# Machine-learning estimates for materials that may not exist

[ML-r2SCAN with HSE06's shift] melt-quenched amorphous GeSbSe (atomic ratio Ge:Sb:Se = 11:7:82) (remark: a learned potential made the glass; this method failed a lab check): estimated Tauc gap = 1.5 eV
[ML-r2SCAN with HSE06's shift] amorphous Zr81Y19 oxynitride with 18% N (remark: a learned potential made the glass; this method failed a lab check): estimated Tauc gap = 3.7 eV
[ML-r2SCAN with HSE06's shift] amorphous Au45Mg37P18 oxide (remark: a learned potential made the glass; this method failed a lab check): estimated Tauc gap = 3.6 eV
[ML-r2SCAN with HSE06's shift] amorphous La54Zr41Te5 oxide (remark: a learned potential made the glass; this method failed a lab check): estimated Tauc gap = 4.7 eV